# Properties predicted by machine learning for real and hypothetical materials (not calculations)

Sc₃AsP₂ (space group P3̄m1); ML-r2SCAN; lowest plasmon energy 16.9 eV
Tl₃Sn₂F₇ (space group I4/mmm); ML-HSE06; estimated minimum direct band gap with spin-orbit coupling 2.80 eV
NaFe₁₂As₆ (space group P3̄1m); ML-r2SCAN; crystal binding energy relative to isolated atoms 3.97 eV atom⁻¹
ScP (space group F-43m); ML-r2SCAN; single-crystal elastic constant C44 27.2 GPa